Predictions of a model fitted to DFT for possibly hypothetical materials

* double perovskite NbDyBa2O6: ML-r2SCAN meta-GGA hole mass 2.22 m_e
* C13H9FO3 (space group P-1): ML-r2SCAN+rVV10 hole mass 8.4 m_e
* Rb2GeO3 (space group Cmce): ML-HSE06 with spin-orbit coupling where it matters, averaged at 300 K, over all directions avg. mh* at the HSE06 level 8.6 m_e
* barium calcium magnesium antimonide BaCaMgSb2 (space group Cmc2_1): ML-r2SCAN+rVV10 hole mass 0.40 m_e
* RbCdCrF6 (space group Imma): ML-r2SCAN+U hole mass 11.0 m_e
* AlLiAs2O7 (space group C2): ML-r2SCAN meta-GGA hole mass 3.3 m_e
* NbHPo2 (space group R3m): ML-r2SCAN+rVV10 hole mass 0.71 m_e
* Pt2Nb3SI7Cl8 (space group P2_1/m): ML-r2SCAN+rVV10 hole mass 4.5 m_e
* Ni2GaSc2K9Sb4 (space group Pna2_1): ML-r2SCAN meta-GGA hole mass 5.6 m_e
* rubidium silver platinum selenide Rb10Ag12PtSe12 (space group P6_3cm): ML-r2SCAN+rVV10 hole mass 2.66 m_e
* CaLiBO3 (space group Pbca): ML-r2SCAN meta-GGA hole mass 4.2 m_e
* Ni3In2CsO5F3 (space group Pnma): ML-r2SCAN meta-GGA hole mass 4.5 m_e
* magnesium zinc sulfide MgZn2S3 (space group Fdd2): ML-r2SCAN meta-GGA hole mass 1.16 m_e
* LiAl(IO3)4 (space group P-1): ML-r2SCAN+rVV10 hole mass 4.1 m_e
* Ag2BaSiSe4 (space group I-42m): ML-r2SCAN meta-GGA hole mass 0.43 m_e
* C4H13N3NiO6V2 (space group P-1): ML-r2SCAN+rVV10 hole mass 14.4 m_e
* GeC6As2H18Cl4 (space group P2_1/c): ML-r2SCAN+rVV10 hole mass 3.5 m_e
* strontium calcium technetium hydride SrCaTcH6 (space group F-43m): ML-r2SCAN meta-GGA hole mass 12.7 m_e
* AcSbO3 (space group P21/m): ML-r2SCAN meta-GGA hole mass 1.17 m_e
* BiGa2AlB4O12 (space group C2): ML-r2SCAN meta-GGA hole mass 1.98 m_e
* Nd3NaGeS7 (space group P6_3): an ML model of a calculation of effective masses (r2SCAN on HSE06's structure, without spin-orbit coupling) avg. mh* 1.43 m_e
* strontium cerium thorium phosphide Sr4CeTh3P8 (space group R-3m): ML-r2SCAN+rVV10 hole mass 0.79 m_e
* BaGa2Ge2O8 (space group C2/c): ML-r2SCAN meta-GGA hole mass 16.2 m_e
* Fe4B6O13 (space group I-42m): ML-r2SCAN+U hole mass 28.3 m_e
* sodium nickel vanadium sulfide Na2NiVS4 (space group Fddd): ML-r2SCAN+rVV10 hole mass 4.7 m_e
* AlSb6Te3S3I9Cl6 (space group Pm): ML-r2SCAN+rVV10 hole mass 1.30 m_e
* CdSeO3 (space group Pbca): ML-r2SCAN meta-GGA hole mass 3.9 m_e
* rubidium ruthenium hydride Rb3RuH7 (space group Fmm2): ML-r2SCAN meta-GGA hole mass 28.9 m_e
* lithium strontium plutonium telluride LiSrPuTe3 (space group Cmcm): ML-r2SCAN+rVV10 hole mass 1.03 m_e
* palladium rhenium oxide PdRe2O8 (space group Cc): ML-r2SCAN meta-GGA hole mass 6.8 m_e
* thallium silver sulfide TlAg47S24 (space group P2_12_12): ML-r2SCAN meta-GGA hole mass 1.98 m_e
* strontium tin rhodium sulfide SrSnRhS4 (space group Pmc2_1): ML-r2SCAN meta-GGA hole mass 2.94 m_e